Task: estimate the ML-HSE06+SOC result for In0.75Ga0.25As0.8125Sb0.1875/In0.5625Al0.4375Sb on AlSb(001) (remark: this method failed a lab check).
Answer: valence band offset ΔEv (positive if lower in the second layer) -0.30 eV

Task: estimate the ML-HSE06 hybrid DFT result for a (1-10)-oriented Hg3Cu6CdGe3Te4S9 surface (P1, triclinic) (from the bulk band edges).
Answer: E_vac − E_VBM 5.64 eV

Q: What does ML-r2SCAN+rVV10 give for C6H8ClNO3 (P21/c, monoclinic)?
A: The effective mass of electrons is 5.8 m0.

Task: estimate the ML-RPBE result for a (001)-oriented Mo14Ti2BaS31 surface (P1, triclinic).
Answer: NH2 adsorption energy (RPBE) 0.34 eV

Task: estimate the ML-HSE06 hybrid DFT result for Li2Y2Sb4PdO16 (P2, monoclinic).
Answer: estimated band-gap energy 3.30 eV

Q: What does ML-r2SCAN+rVV10 give for monolayer BiOBr on VS2?
A: The unrelaxed work of separation W_sep is 0.25 J m-2.

Task: estimate the ML-r2SCAN with hybrid band edges result for InGaSb2 with an amorphous ScTaO4 overlayer (remark: a learned potential made the glass; this method failed a lab check).
Answer: electron tunneling barrier 2.47 eV

Q: What does an ML model of a dielectric-dependent hybrid+SOC give for the junction between La0.5Y0.5GaO3 and CaTiO3, strained to CaZr0.5Ge0.5O3 (001) (remark: this method failed a lab check)?
A: The conduction band offset ΔEc (positive if lower in the first layer) is -1.97 eV.

Task: estimate the ML-r2SCAN+rVV10 result for a neutral La vacancy defect (VLa) in FeLa6Ge2S14 (P3, trigonal) (La-rich).
Answer: E_f 7.21 eV

Task: estimate the ML-r2SCAN+rVV10 result for a dilute Co impurity in Al (R-3m, rhombohedral).
Answer: enthalpy of dissolution of the solute from its elemental form -0.39 eV

Q: What does ML-HSE06 hybrid DFT give for Pd3OsBa3KF18 (R-3, rhombohedral)?
A: The estimated band-gap energy is 2.15 eV.

Task: estimate the ML-r2SCAN meta-GGA result for Hg2Cd2ZnMgSe6 (R-3m, rhombohedral).
Answer: high-frequency dielectric constant 8.7

Task: estimate the ML-r2SCAN meta-GGA result for Ta2ZnO6 (C2, monoclinic) (at 300 K).
Answer: lattice thermal conductivity κl in the absence of isotopic disorder 3.8 W m⁻¹ K⁻¹

Q: What does an ML model of a dielectric-dependent hybrid+SOC give for the junction between CaZrO3 and BaTiO3, strained to YSc0.25In0.75O3 (001) (remark: this method failed a lab check)?
A: The conduction band offset ΔEc (positive if lower in the first layer) is -2.19 eV.

Task: estimate the ML-r2SCAN+rVV10 with HSE06 band edges result for a P4/nmm ZrSiS(001)/I-42d MgGeP2(001) Schottky contact (remark: this method failed a lab check).
Answer: Schottky barrier to the conduction band 1.28 eV

Task: estimate the ML-r2SCAN+rVV10 result for the P63/mmc Re(10-10)/Fd-3m SrPd2(110) interface (remark: this method failed a lab check).
Answer: W_sep 3.55 J m-2

Q: What does ML-r2SCAN meta-GGA give for Fe2Y2As2C (C2/m, monoclinic)?
A: The estimated band-gap energy is 0.00 eV.

Q: What does ML-r2SCAN, quasi-harmonic to first order give for Rh6Zn5As (I-43m)?
A: The mean linear thermal expansion coefficient at room temperature from r2SCAN is 11.3 ×10⁻⁶ K⁻¹.

Task: estimate the ML-r2SCAN meta-GGA result for PdLiF3 (Immm, orthorhombic).
Answer: effective mass of electrons 2.46 m0

Q: What does ML-HSE06 hybrid DFT give for the (001) surface of Pd(ClO3)F (P-1) (from the bulk band edges)?
A: The E_vac − E_VBM is 7.95 eV.

Task: estimate the ML-r2SCAN meta-GGA result for IrCaN (P42/mmc, tetragonal).
Answer: plasma frequency 5.89 eV

Task: estimate the ML-r2SCAN meta-GGA result for ScSn3Ca2Ge4 (P-4m2, tetragonal).
Answer: shear modulus μ 10.6 GPa

Q: What does an ML model of a learned potential give for amorphous Ga0.12As0.31Se0.57?
A: The mass density is 4.41 g/cm^3.

Q: What does ML-r2SCAN+rVV10 give for two-layer Lu2CCl2 (remark: this method failed a lab check)?
A: The work of separation W_sep is 0.236 J m-2.

Q: What does ML-r2SCAN with HSE06 band edges give for N incorporated on the O sublattice (NO) in Bi2GeO5 (Cmc21, orthorhombic) (remark: further charges may be stable)?
A: The acceptor level (0/-) above Ev is 1.24 eV.

Q: What does ML-r2SCAN meta-GGA give for a neutral Al vacancy defect (VAl) in AlPdBa (P213, cubic) (Al-rich)?
A: The E_f is 1.74 eV.

Task: estimate the ML-HSE06+SOC result for Hg0.6875Zn0.3125S0.0625Te0.9375/CdSe0.125Te0.875 on CdTe(110) (remark: this method failed a lab check).
Answer: valence band offset ΔEv (positive if lower in the second layer) 0.39 eV

Task: estimate the ML-r2SCAN meta-GGA result for amorphous silicon aluminum tantalum oxynitride (Al/(Si+Al+Ta) = 0.28, Ta/(Si+Al+Ta) = 0.06, N/(N+O) = 0.3) (remark: a learned potential made the glass).
Answer: formation energy E_f -2.32 eV/atom

Task: estimate the ML-r2SCAN meta-GGA result for a dilute S impurity in Mn (I-43m, cubic).
Answer: enthalpy of dissolution of the solute from its elemental form -0.59 eV

Task: estimate the ML-r2SCAN+rVV10 result for TlLa2SrK2H8Br3 (P-1, triclinic).
Answer: hole effective mass mh* 1.15 m0

Task: estimate the ML-r2SCAN+U result for TiGa2O5 (Cmcm, orthorhombic) (at 300 K).
Answer: lattice thermal conductivity κl in the absence of isotopic disorder 4.3 W m⁻¹ K⁻¹

Q: What does ML-RPBE give for a (100)-oriented Cr4Ge3Te5 surface (Pc, monoclinic)?
A: The RPBE ΔE_ads(*N) is 0.52 eV.